These calculated values have been blurred a little, so none is exact.

The work of separation for Fddd RuGa₂ (111) covered by P4₂/mnm MgH₂ (100), according to approximate r2SCAN+rVV10, is 1.78 J/m².
Evaluating the shift of the band offsets (In0.25Ga0.75N less GaN) for the Al-for-Ga or Al-for-In substitution at the heterointerface of In₀.₂₅Ga₀.₇₅N on (0001)-oriented GaN (areal density 2.85 × 10¹⁴ cm⁻²) with approximate DFT-HSE06 gives 0.0 eV.
The lowest energy found relative to the nearest pair (charge +3, 3.23 Å apart) obtained with approximate DFT-r2SCAN for tin on the zinc site complexed with chlorine on the oxygen site (Sn_Zn–Cl_O) in ZnO is about -0.5 eV.
Our approximate r2SCAN+rVV10 estimate of the work of separation for bilayer CrPSe3 (remark: this method failed a lab check: work of separation) is 0.15 J/m².
With exchange and correlation described by approximate DFT-HSE06, the binding energy (positive if they attract) (between neutral defects) for silicon on a lattice site complexed with beryllium on a lattice site (Si_C–Be_C) in cubic C (Fd3̄m) is 3.1 eV.
The segregation energy (from the interior of GaAs) that approximate DFT-r2SCAN assigns to the Fe-for-Ga or Fe-for-In substitution at the heterointerface of In₀.₂₅Ga₀.₇₅As on (001)-oriented GaAs (areal density 1.56 × 10¹⁴ cm⁻²) is -0.2 eV.
When In₀.₅Al₀.₅P on (001) In₀.₅Ga₀.₅P with O substitution for P at the interface (areal density 1.55 × 10¹⁴ cm⁻²) is treated with approximate DFT-HSE06, the segregation energy (from the interior of In0.5Ga0.5P) is about -0.9 eV.
For the TaNi₂/AlN (0001̄) metal-semiconductor junction (remark: this method failed its lab check), the hole barrier expected from approximate r2SCAN with HSE06 band edges is about 3.43 eV.
Approximate r2SCAN with hybrid band edges puts the hole barrier for a film of Al₀.₉Si₀.₁O₁.₃₃N₀.₁₅ on GaN (remark: a learned potential made the glass) at about 0.75 eV.
We consider the GaSb–AlAs₁₋ₓSbₓ (x = 0.875) heterointerface on a (110) GaSb substrate, for which the approximate HSE06 + SOC hole barrier from the first layer into the second is about 0.3 eV.
The approximate DFT-HSE06 functional places the transition level above valence band (0/-1) for aluminum on the silicon site complexed with aluminum on the silicon site (Al_Si–Al_Si) in β-Si₃N₄ (P6₃/m) at 0.63 eV.
What does approximate PBE0 give for the binding energy (positive if they attract) (F_O(0) + Hf_Zr(0) → F_O–Hf_Zr(0)) of hafnium on the zirconium site complexed with fluorine on the oxygen site (Hf_Zr–F_O) in monoclinic ZrO₂ (P2₁/c)? about -0.22 eV.
When the SrZrO₃–BaTiO₃ heterointerface on a (001) BaTiO₃ substrate (remark: this method failed a lab check: barrier for electrons) is treated with approximate dielectric-dependent hybrid + SOC, the electron barrier from the first layer into the second is -1.99 eV.
The approximate DFT-r2SCAN data give the top of the highest hop in which the guest moves for the nitrogen–vacancy pair moving on the phosphorus sublattice in GaP (-1 charge state) as about 1.8 eV.
Checked the approximate DFT-HSE06 transition level below conduction band (-1/-3) for interstitial oxygen complexed with phosphorus on the silicon site (Oᵢ–P_Si) in beta-Si₃N₄ (remark: the host may rearrange around P_Si–O_i(-3)) and got about 0.69 eV.
For a system consisting of Rh(111) on OsB2(210) (ruthenium diboride structure) (remark: this method failed its lab check), the approximate r2SCAN+rVV10 work of separation is about 3.9 J/m².
Q: What is the approximate DFT-r2SCAN activation energy of diffusion for the manganese–vacancy pair moving on the copper sublattice in Cu? A: about 1.95 eV.
